ML estimates for possibly hypothetical materials (not first-principles results):

ML-r²SCAN run on BePd2Ag (space group P4/mmm) finished: absorptive part ε2 of the interband dielectric function averaged from 800 to 2500 nm = 14.8
ML-r²SCAN run on Pd3Pt2Ni6 (space group R-3m) finished: absorptive part ε2 of the interband dielectric function averaged from 800 to 2500 nm = 51.7
ML-r²SCAN run on TiZnPdAl (space group F-43m) finished: absorptive part ε2 of the interband dielectric function averaged from 800 to 2500 nm = 19.4
ML-r²SCAN run on Ca3Ag2Ge4 (space group C2/m) finished: absorptive part ε2 of the interband dielectric function averaged from 800 to 2500 nm = 16.4